Estimated by a model fitted to DFT

crystal & functional & work of separation per unit area [J m⁻²] \\
\hline
Pd(111)/β-W(111) interface & surrogate r2SCAN+rVV10 & 5.6 \\
LaNi2(111)/Mo(111) interface & surrogate r2SCAN+rVV10 & 3 \\
Fm-3m NdTe(100) on I-4 Ni3P(110) & surrogate r2SCAN+rVV10 & 1.8 \\
BiF3(010)/BaAl2Te4(100) interface & surrogate r2SCAN+rVV10 & 0.4 \\